At the ML-r2SCAN with HSE06's shift level, La26Al8.1Zr6.5O49.9N9.5 glass (remark: a learned potential made the glass; this method failed a lab check) shows a predicted E_Tauc of 3.7 eV.
According to ML-r2SCAN with HSE06's shift, amorphous Te86Bi14 oxide (remark: a learned potential made the glass; this method failed a lab check) has a predicted E_Tauc of 3.6 eV.